Output of a DFT surrogate for known or invented materials.

Ge2Mg5V2F12 (space group C2/m) by ML-HSE06 hybrid DFT => E_form -2.92 eV per atom
Rb2SeO4 (space group Pnma), (001) surface by ML-r2SCAN meta-GGA => specific surface energy 0.26 J m-2
amorphous La42Zn34Sb24 oxide by ML-r2SCAN+rVV10 (remark: a learned potential made the glass) => formation energy E_f -2.53 eV per atom
Zn2Y2O5 (space group Cm) by ML-HSE06 hybrid DFT => ε∞ 3.66